Estimated by a model fitted to DFT

With ML-r2SCAN+rVV10, we obtain for ScPd₃ (100) on K (100) a work of separation of 1.36 J m⁻².